crystal & symmetry & system & method & remark & result \\
\hline
AgCdSI & Pmma & Ag migration by the vacancy mechanism, charge: 1, path: the easiest & ML-r²SCAN+rVV10 on a learned potential's paths & - & E_m 0.26 eV \\
monolayer Bi2Se3 on NbC(100) & - & - & ML-r²SCAN+rVV10 with HSE06 band edges & this method failed a lab check & Φ_Bn -0.89 eV \\
Al2SbP & P-4m2 & temperature: 300 & ML-r²SCAN+rVV10 & - & lattice contribution to the thermal conductivity at room temperature (directional average, single isotope per element, r2SCAN + BTE) 45 W/(m·K) \\
Zr2AsS & R3m & - & ML-r2SCAN & - & estimated band gap 0.00 eV \\
Pd(001) on CaO(110) (rock salt structure) & - & - & ML-r²SCAN+rVV10 & this method failed a lab check & W_sep 1.78 J/m^2 \\
ScTi2VO6 & P1 & - & ML-HSE06 & - & estimated band gap 1.64 eV \\
YAsSe & Pnma & - & ML-r²SCAN+D4 & - & shear modulus G 53 GPa \\
Sc10Sn2Ge9 & R-3 & - & ML-r2SCAN & - & estimated band gap 0.00 eV \\
monolayer TiS3 on Cu(100) & - & - & ML-r²SCAN+rVV10 & - & unrelaxed separation energy per unit area 1.55 J/m^2 \\
Rb4LiPu3O12 & Fmm2 & interstitial Pu, in the growth that favours it most & ML-r²SCAN with HSE06 band edges & further charges may be stable & defect formation energy at mid-gap 2.38 eV \\
amorphous As13Ga22Se65 & - & - & ML-r²SCAN+rVV10 & a learned potential made the glass & mass per unit volume 4.54 g/cm³ \\
melt-quenched amorphous B40Hf31Fe29 & - & - & ML-r2SCAN & a learned potential made the glass; the modulus is about 15% above a fully relaxed glass's & elastic modulus 188 GPa \\